Formula	Space group	System	Functional	Remark	Result
amorphous SiO₂/HfO₂ with a mixed-oxide dipole layer (75% Na, 25% Dy)	-	-	ML-DFT-r2SCAN	a learned potential made the glass; this method failed a lab check; the HfO2 is largely crystalline	ΔVt -1.35 V
La2 Pt7	R3̄m	La and Pt on each other's sites, charge: 0	ML-DFT-r2SCAN	-	defect formation energy E_form of a closely spaced antisite pair 3.6 eV
Au2 Ca1 Cu1	Cmcm	calcium vacancy (V_Ca) diffusion, path: the easiest	ML-r2SCAN on a learned potential's paths	-	E_mig 0.9 eV
amorphous SiO₂/HfO₂ with a mixed-oxide dipole layer (50% Ho, 50% In)	-	-	ML-DFT-r2SCAN	a learned potential made the glass; this method failed a lab check; the HfO2 is largely crystalline	ΔVt -0.23 V
Al2 Li1 O6 Sb1	R3	-	ML-DFT-HSE06	-	ΔH_f -2.4 eV atom⁻¹
B	P6/mmm	boron vacancy (V_B) diffusion, path: the easiest	ML-r2SCAN on a learned potential's paths	-	E_mig 1.6 eV
Ag2 Ge1 Se4 Zn1	I4̄	(110) facet	an ML model of the study of adsorption in HSE06 (starting from r2SCAN+rVV10's structures)	-	adsorption energy E_ads of O at the HSE06 level 2.0 eV
In4Te3	R-3m	-	ML-DFT-HSE06	-	predicted band gap 0.0 eV